## Sr<sub>3</sub>Li<sub>5</sub>Y<sub>6</sub>Cr<sub>3</sub>N<sub>13</sub>(130) surface (Cmcm)
ML-r2SCAN meta-GGA results
surface energy: 1.03 J/m2

## BiZn<sub>2</sub>Te<sub>3</sub>(0001) surface (P-3m1)
ML-r2SCAN+rVV10 results
surface energy: 0.19 J/m2

## NaGaO<sub>3</sub>(100) surface (Pm-3m)
ML-r2SCAN+rVV10 results
surface energy: 0.74 J/m2

## PdGe(201) surface (P2<sub>1</sub>3)
ML-r2SCAN meta-GGA results
surface energy: 0.73 J/m2

## Cu<sub>2</sub>Zr<sub>3</sub>O<sub>8</sub>(100) surface (P4<sub>3</sub>32)
ML-r2SCAN meta-GGA results
surface energy: 0.96 J/m2

## ZnCu4O8 (R-3m), (02-21) surface
ML-r2SCAN meta-GGA results
surface energy: 0.62 J/m2

## CsLiP<sub>2</sub>O<sub>6</sub>(010) surface (Fdd2)
ML-r2SCAN+rVV10 results
surface energy: 0.45 J/m2

## KZnAsS4 (Pnma), (101) surface
ML-r2SCAN meta-GGA results
surface energy: 0.21 J/m2